SbMn electrode on a-HfO₂ | ML-r2SCAN meta-GGA (remark: a learned potential made the glass; this method failed a lab check) | metal gate effective work function: 4.7 eV
W3Nb on amorphous ZrO2 | ML-r2SCAN meta-GGA (remark: a learned potential made the glass; this method failed a lab check) | metal gate effective work function: 4.0 eV
crystalline HfTaN₂ electrode on a-HfO₂, with 7 O/nm² at the interface | ML-r2SCAN meta-GGA (remark: a learned potential made the glass; this method failed a lab check) | metal gate effective work function: 4.4 eV
Nb3Pd on amorphous HfO2 | ML-r2SCAN meta-GGA (remark: a learned potential made the glass; this method failed a lab check) | metal gate effective work function: 3.8 eV
crystalline CdMo electrode on a-HfO₂ | ML-r2SCAN meta-GGA (remark: a learned potential made the glass; this method failed a lab check) | metal gate effective work function: 3.9 eV
AuW electrode on a-ZrO₂ | ML-r2SCAN meta-GGA (remark: a learned potential made the glass; this method failed a lab check) | metal gate effective work function: 4.4 eV
RuAl on amorphous SiO2 | ML-r2SCAN meta-GGA (remark: a learned potential made the glass; this method failed a lab check) | metal gate effective work function: 4.1 eV
Y₃Ti electrode on a-SiO₂ | ML-r2SCAN meta-GGA (remark: a learned potential made the glass; this method failed a lab check) | metal gate effective work function: 3.2 eV